Machine-learning estimates, not calculations

formula & space group & system & functional & remark & result \\
\hline
tetragonal SrTiO3 & I4/mcm & Li_Ti substitutional defect in the first coordination shell of Si on the Ti sublattice & surrogate HSE06 & - & binding energy for all-neutral constituents 0.25 eV \\
bixbyite In2O3 & Ia-3 & 1NN complex of a single Mn atom replacing In with Ni at an interstitial site & ML-HSE06 & - & binding energy (positive if they attract) (between neutral defects) 0.43 eV \\
wurtzite GaN & P63mc & fluorine substituting for nitrogen next to a beryllium atom at an interstitial site & ML-estimated HSE06 & - & pair binding energy (F_N(0) + Be_i(+2) → F_N–Be_i(+2)) 0.7 eV \\
3C-SiC & - & Bi in place of one C atom next to an extra, interstitial Mn atom & surrogate HSE06 & - & fixed-charge binding energy for Bi_C(0) + Mn_i(0) → Bi_C–Mn_i(0) 0.58 eV \\
zinc-blende GaAs & - & Nb-on-Ga substitution adjacent to a single Cu atom replacing Ga & ML-predicted HSE06 & shallow levels aren't counted & ε(+1/0) above the valence band maximum 0.11 eV \\
silicon & - & nearest-neighbor pair of Ga in place of one Si atom and B at a Si site & surrogate HSE06 & - & binding energy (positive if they attract) (B_Si(-1) + Ga_Si(-1) + h⁺ → B_Si–Ga_Si(-1)) -0.02 eV \\
YOF & R-3m & W on the Y site paired with a Y vacancy, q = -2, rhombohedral & estimated r2SCAN & - & diffusion barrier 3.44 eV \\
HfSiO4 & - & interstitially diffusing Mn with charge +2, zircon-type & ML-predicted r2SCAN & - & kinetic barrier to long-range diffusion 0.37 eV \\
zinc-blende CdTe & - & nearest-neighbour pair of Br substituting for Te and the Hf-on-Cd substitution & ML-HSE06 & - & complex binding energy, Br_Te(+1) + Hf_Cd(+2) → Br_Te–Hf_Cd(+3) -0.62 eV \\
zinc-blende InP & F-43m & complex of a single P atom replacing In and a single Re atom replacing In at nearest-neighbour separation & ML-estimated HSE06 & - & association energy for P_In(+1) + Re_In(0) → P_In–Re_In(+1) 0.45 eV \\
α-quartz SiO2 & - & Se on O's site next to interstitial K & ML-estimated HSE06 & shallow levels aren't counted & +1/-1 thermodynamic level (from VBM) 6.15 eV \\
rutile SnO2 & P42/mnm & single Li atom replacing Sn as a nearest neighbour of the Mg-on-Sn substitution & ML-HSE06 & - & binding energy (positive if they attract) (between neutral defects) 1.86 eV \\
rutile TiO2 & - & +1 state of diffusing Ni interstitials & ML-r2SCAN & - & kinetic barrier to long-range diffusion 0.49 eV \\
alpha-quartz GeO2 & P3121 & Be replacing a Ge atom next to Sr replacing a Ge atom & surrogate HSE06 & shallow levels aren't counted & -1/-2 level, VBM-referenced 3.23 eV \\
beta-gallia & - & complex of a vanadium interstitial and a Mn interstitial & ML-estimated HSE06 & - & Eb for Mn(i)^• + vanadium(i)^• ⇌ (Mn(i)–vanadium(i))^•• (> 0 is attractive) 0.35 eV \\
hexagonal La2O3 & - & S on O's site next to interstitial O & ML-HSE06 & shallow levels aren't counted & E(0/-2) − E_VBM 2.7 eV \\